ML estimates for known or invented materials (not first-principles results).

## Mg8Rh2In (Cm)
ML-r2SCAN results
C$_{33}$: 95 GPa

## Ba$_{3}$Ti$_{2}$Se$_{6}$ (R-3c)
ML-r²SCAN+rVV10 results
C$_{33}$: 95 GPa